Estimates, from a fitted model

ML-estimated room-temperature thermal conductivity [W m⁻¹ K⁻¹]
Ta0.85Nb0.15C0.98: 45
Ag2GeS2Se: 0.22
CrGeSe3: 2.8
Br2Ga2O5Sr3: 2.2
K2O12S4Zn3: 1.5
RbAg2PS4: 0.46
AsBaNaS3: 0.8
LiSe: 1.6